Estimates, from a fitted model

# ML-estimated fundamental gap [eV]; ML-estimated shear modulus μ [gigapascals]; ML-estimated enthalpy of formation [eV/atom]; ML-estimated thermal conductivity [W/(m K)]
Rb0.95K0.05MnBi | 0.36, 12.8, -0.32, 2.15
TaLiSe2O7 (Cmcm) | 4.39, 34.4, -1.80, 1.78
CsEuSnS4 | 1.71, 11.7, -1.38, 1.08
Ba2V4(WO6)3 | 1.59, 47.3, -2.60, 1.89
NaTiTe2Cl11 | 2.23, 6.6, -1.17, 0.62
Y4BiInS9 | 1.79, 30.5, -1.71, 0.80
BaZr0.9Al0.1O3 (Pm-3m) | 4.87, 96, -3.66, 4.52
Ca2BeReO6 | 0.98, 69, -2.70, 3.52
Ag5.2Cs0.8PS5Br | 2.23, 11.0, -0.45, 0.228
Sn0.7Ge0.3Se | 0.92, 17.4, -0.42, 0.88
Na1.7Hg0.3CdSnS4 | 2.48, 11.2, -0.85, 1.10
Zn0.3Ga0.7P0.4S0.6 | 2.26, 36.3, -0.83, 5.5
Ba4In4GeSe12 | 2.16, 16.9, -1.32, 0.60
CsTa3W2O12 | 1.70, 77, -2.68, 3.10
RbSbO6 | 3.47, 15.6, -0.93, 1.62
CsF4Ga | 8.10, 19.3, -3.07, 1.65
NaCr2ScH4O10 | 2.65, 20.9, -1.81, 2.13
Ge0.4Si0.6O2 | 7.09, 38.5, -2.69, 7.2
CsHgBr2.76I0.24 | 2.74, 8.6, -1.19, 0.310
CeS1.9O0.1 | 1.91, 36.9, -2.22, 1.75
NaSr2Cu3S5 | 0.80, 25.6, -1.19, 1.05
Li15La2Se3I3O27 | 4.42, 29.7, -1.88, 1.10
Al0.8Au0.2I3 (P21/c) | 2.28, 4.59, -0.68, 0.54
Sb2S0.49Se2.51 | 1.19, 15.0, -0.26, 0.87
Na2SiP2 | 2.02, 16.8, -0.54, 3.08
Zn0.08Cd0.92Se | 1.77, 16.4, -0.73, 4.02
Si6CuTe2 (Pnma) | 0.88, 32.5, -0.08, 5.3
AlLa3HgS7 | 2.71, 27.6, -1.89, 0.75
Al5Si3N | 0.96, 57, -0.24, 8.0
EuMn2As1.94Bi0.06 | 0.72, 34.2, -0.83, 4.16
Gd4GaSb0.6As0.4S9 | 2.28, 29.9, -1.72, 0.85
Mg3Zr2F14 | 9.37, 40.0, -3.95, 4.70